formula & space group & functional & ρ(300 K) [micro-ohm cm] \\
\hline
CaIrGa & P213 & ML-r²SCAN & 37.6 \\
TiHfB2 & I41/amd & ML-r²SCAN & 20.5 \\
La4NdRu4As2P2O6 & I4/mmm & ML-PBEsol & 35.2 \\
Ti2Rh6H & Fm-3m & ML-PBEsol & 11.0 \\
ScAgBi2 & P4/nmm & ML-r²SCAN & 28.8 \\
LiCaZr2Pd & Cmmm & ML-r²SCAN & 53 \\
NdCu2Ti3 & P6/mmm & ML-r²SCAN & 77 \\
FePtGa6 & P4/mmm & ML-PBEsol & 37.0 \\
Ba6O2Mg & P-31m & ML-r²SCAN & 107 \\
Ni2CuAgN & P4/mmm & ML-r²SCAN & 23.2 \\
EuRu5 & P6/mmm & ML-PBEsol & 30.7 \\
La3Al & Pm-3m & ML-r²SCAN & 125 \\